Machine-learning estimates, not calculations

rock-salt MgO, Be_Mg-Mn_Mg / estimated HSE06 / E_bind (energy cost of separating the pair) for Fermi level at the valence band maximum 0.02 eV
rutile SnO₂ (P4₂/mnm, no. 136), Mg_Sn-Si_Sn / estimated HSE06 / E_bind (energy cost of separating the pair) for (Mg_Sn–Si_Sn)⁻ from Mg_Sn⁻ + Si_Sn⁰ 0.71 eV
wurtzite GaN (P63mc), vacancy of Ga next to interstitial Mn / surrogate HSE06 / E_bind (energy cost of separating the pair) for Fermi level in the middle of the gap 5.13 eV
bixbyite In2O3 (Ia-3), Se on O's site next to interstitial O / ML-HSE06 / E_bind (energy cost of separating the pair) for (Se_O–Oᵢ)²⁻ from Se_O⁰ + Oᵢ²⁻ 0.41 eV
monoclinic ZrO₂, Ta_Zr-W_Zr / ML-estimated HSE06 / E_bind (energy cost of separating the pair) for neutral defects 0.14 eV
3C-SiC (F-43m, no. 216), B_Si-Be_Si / ML-estimated HSE06 / E_bind (energy cost of separating the pair) for (B_Si–Be_Si)³⁻ from B_Si⁻ + Be_Si²⁻ -1.04 eV
2H-WSe2 (P63/mmc), Ge on W's site next to Nb on W's site / ML-HSE06 / E_bind (energy cost of separating the pair) for (Ge_W–Nb_W)³⁻ from Ge_W²⁻ + Nb_W⁻ -0.94 eV
tetragonal SrTiO3 (I4/mcm), Al on Ti's site next to W on Ti's site / surrogate HSE06 / E_bind (energy cost of separating the pair) for neutral defects 2.94 eV
cubic Sc₂O₃ (Ia-3, no. 206), Cᵢ-Nᵢ / ML-estimated HSE06 / E_bind (energy cost of separating the pair) for (Cᵢ–Nᵢ)³⁻ from Cᵢ²⁻ + Nᵢ⁻ 0.9 eV
cubic InP (F-43m, no. 216), Cl_P-Liᵢ / ML-HSE06 / E_bind (energy cost of separating the pair) for (Cl_P–Liᵢ)⁺ from Cl_P⁰ + Liᵢ⁺ 0.17 eV
monoclinic HfO2 (P21/c), Al on Hf's site next to As on O's site / ML-estimated HSE06 / E_bind (energy cost of separating the pair) for neutral defects 3.32 eV
wurtzite BeO (P6₃mc, no. 186), As_Be-Fe_Be / estimated HSE06 / E_bind (energy cost of separating the pair) for (As_Be–Fe_Be)²⁻ from As_Be⁻ + Fe_Be⁻ 0.55 eV
cubic diamond (C), N_C-Nᵢ / surrogate HSE06 / E_bind (energy cost of separating the pair) for neutral defects 4.24 eV
Si2N2O (Cmc21), Ga on Si's site next to P on O's site / surrogate HSE06 / E_bind (energy cost of separating the pair) for (Ga_Si–P_O)⁴⁺ from Ga_Si⁺ + P_O²⁺ + h⁺ 4.08 eV
wurtzite AlN, Mn_Al-O_N / ML-estimated HSE06 / E_bind (energy cost of separating the pair) for Fermi level in the middle of the gap 1.11 eV
molybdenite (MoS₂) (P6₃/mmc, no. 194), P_Mo-Sc_Mo / ML-estimated HSE06 / E_bind (energy cost of separating the pair) for (P_Mo–Sc_Mo)³⁻ from P_Mo⁻ + Sc_Mo²⁻ -0.41 eV
bixbyite Y₂O₃, W_Y-Kᵢ / ML-HSE06 / E_bind (energy cost of separating the pair) for (W_Y–Kᵢ)⁻ from W_Y²⁻ + Kᵢ⁺ 1.23 eV
beta-Si3N4 (P63/m), Ca on Si's site next to a vacancy of N / ML-HSE06 / E_bind (energy cost of separating the pair) for (Ca_Si–V_N)²⁺ from Ca_Si⁺ + V_N⁺ 3.76 eV
zinc-blende SiGe, Sn_Si-Cᵢ, atomically ordered alloy / estimated HSE06 / E_bind (energy cost of separating the pair) for Fermi level at the valence band maximum 0.26 eV
HfZrO₄ (Pc, no. 7), Fᵢ-Hᵢ, atomically ordered alloy / ML-predicted HSE06 / E_bind (energy cost of separating the pair) for (Fᵢ–Hᵢ)⁰ from Fᵢ⁻ + Hᵢ⁺ 0.51 eV
c-BN, O_N-Kᵢ / ML-HSE06 / E_bind (energy cost of separating the pair) for neutral defects 2.29 eV
β-Ga₂O₃ (C2/m, no. 12), Zn_Ga-Cuᵢ / ML-predicted HSE06 / E_bind (energy cost of separating the pair) for (Zn_Ga–Cuᵢ)⁺ from Zn_Ga⁻ + Cuᵢ²⁺ 1.23 eV
InGaZnO₄ (P2/m, no. 10), Ag_In-Mg_Zn, atomically ordered alloy / ML-HSE06 / E_bind (energy cost of separating the pair) for (Ag_In–Mg_Zn)⁻ from Ag_In⁻ + Mg_Zn⁰ 0.07 eV
zircon-type HfSiO₄, In_Hf-V_Si / surrogate HSE06 / E_bind (energy cost of separating the pair) for Fermi level in the middle of the gap -1.22 eV
quartz (SiO₂) (P3₂21, no. 154), As_O-Naᵢ / ML-predicted HSE06 / E_bind (energy cost of separating the pair) for (As_O–Naᵢ)⁺ from As_O⁰ + Naᵢ⁺ 0.33 eV
Ge-I, P_Ge-Cuᵢ / ML-predicted HSE06 / E_bind (energy cost of separating the pair) for Fermi level at the valence band maximum -0.31 eV
α-quartz GeO2 (P3121), Ba on Ge's site next to interstitial N / ML-estimated HSE06 / E_bind (energy cost of separating the pair) for Fermi level at the conduction band minimum -1.18 eV
B4 ZnO, complex formed by a substitutional In impurity at the Zn site and vanadium at an interstitial site / ML-estimated HSE06 / E_bind (energy cost of separating the pair) for neutral defects -0.35 eV
c-Si, Cuᵢ-Liᵢ / estimated HSE06 / E_bind (energy cost of separating the pair) for (Cuᵢ–Liᵢ)⁰ from Cuᵢ⁰ + Liᵢ⁺ + e⁻ 0.41 eV
anatase (TiO₂), Re_Ti-Nᵢ / ML-estimated HSE06 / E_bind (energy cost of separating the pair) for (Re_Ti–Nᵢ)²⁺ from Re_Ti³⁺ + Nᵢ⁻ 0.77 eV
rhombohedral LaAlO₃, F_O-Fe_Al / ML-HSE06 / E_bind (energy cost of separating the pair) for (F_O–Fe_Al)²⁺ from F_O⁺ + Fe_Al⁺ -0.03 eV
hexagonal La₂O₃ (P-3m1, no. 164), Na_La-Cᵢ / ML-predicted HSE06 / E_bind (energy cost of separating the pair) for Fermi level at the conduction band minimum -0.27 eV